{"formula": "amorphous As78Ta18Al4 oxide", "xc": "ML-r²SCAN", "remark": "a learned potential made the glass", "ΔE_form [eV/atom]": -2.10}
{"formula": "silicon yttrium tantalum oxide glass (Si0.58Y0.32Ta0.1O1.89)", "xc": "ML-r²SCAN", "remark": "a learned potential made the glass", "ΔE_form [eV/atom]": -3.19}